Output of a DFT surrogate for real and hypothetical materials (not first-principles results):

C12H12KN12 in C2/c by ML-HSE06 → estimated band gap 1.66 eV
NaAlSn2N4 in I-42m by ML-DD-r2SCANH with spin-orbit coupling → estimated band gap 2.50 eV
CrMoO4Cl in C2/m by ML-HSE06 → estimated band gap 3.62 eV
BaZn2Mg2S5 in C2 by ML-HSE06 → estimated band gap 3.53 eV
Nb9V3P2Au4 in P-3m1 by ML-HSE06 → estimated band gap 0.00 eV
Sc5HfZr2 in Pbam by ML-HSE06 → estimated band gap 0.00 eV
GdScAl2O6 in Pmc21 by ML-DD-RSH-CAM with spin-orbit coupling → estimated band gap 7.98 eV
SnMgBi2O6 in R3 by ML-HSE06 → estimated band gap 4.24 eV
K20Zn3Hg2Bi10 in C2221 by ML-HSE06 → estimated band gap 0.96 eV
NH4H2PO2 in Pbam by ML-HSE06 → estimated band gap 6.77 eV
GeAlO2 in P6_3mc by ML-HSE06+D3 → estimated band gap 0.00 eV
Rb2Y2US6 in C2/m by ML-DD-r2SCANH with spin-orbit coupling → estimated band gap 3.12 eV
Sc3FeCu2O8 in P222_1 by ML-HSE06 → estimated band gap 3.06 eV
TlCuNbSe2O in P2_1/m by ML-HSE06 → estimated band gap 0.07 eV
YPt3 in I4/mmm by ML-HSE06 → estimated band gap 0.00 eV
Cu4VTe4 in I-42m by ML-HSE06 → estimated band gap 0.66 eV